Estimates only: a machine-learned model predicted what each named method would give, and no value below is a calculation or measurement. Some random noise has been added.

For one Zr atom in an interstitial position in the first coordination shell of Cl on the O sublattice in α-Al2O3 (remark: all defects neutral), the pair binding energy expected from ML-HSE06 is -0.48 eV.
Our ML-HSE06 estimate of the pair binding strength (energy by which the neutral pair lies below its separate neutral constituents) for Be occupying one Ti site and an extra Au atom between lattice sites in adjacent positions in the rutile TiO2 lattice is 3.0 eV.
Our ML-r2SCAN estimate of the work of separation for W(110) on anti-CdI2-type Ta2C(01-11) with 5.7 atoms/nm² of B trapped beneath the film (remark: not checked against measurements) is 4.8 J/m².
Density functional theory with ML-HSE06 puts the binding energy (separated minus paired, all defects neutral) for a pair of adjacent defects in TiO2 (P42/mnm) comprising substitutional Bi on the O site and one Sb atom in place of a host Ti atom at 2.7 eV.
For reference, the ML-HSE06 neutral binding energy (referenced to the two isolated neutral defects, positive if pairing is favoured) for a defect pair in silicon with interstitial Ag next to the Mo_i defect is about 0.58 eV.
Note that the ML-HSE06 neutral-pair binding energy (positive when the pair is more stable than its separate neutral parts) for a single Nb interstitial directly beside Sb occupying one Ti site in SrTiO3 (I4/mcm) is 1.2 eV.
Within the ML-r2SCAN approximation, the interface segregation energy for IrGe on Si(111) with an interstitial C atom at the interface (remark: an idealized interface) takes the value -2.30 eV.
Within ML-HSE06, the defect binding energy (pair and separate parts all uncharged, positive means bound) for vanadium occupying one Si site and a single Zr interstitial on neighbouring sites in 4H-SiC comes to about 3.01 eV.
The attachment energy (one extra neutral interstitial joining a neutral cluster, positive if bound) obtained with ML-HSE06 for the complex formed when the F_i defect joins the N2V complex in silicon is 3.10 eV.
ML-r2SCAN+rVV10 predicts the relaxed separation work for the interface between In(101) and corundum-type Al2O3(0001) containing 1 ML of N (remark: this method failed a lab check: a work of adhesion's change between two substrates) to be 2.0 J/m².
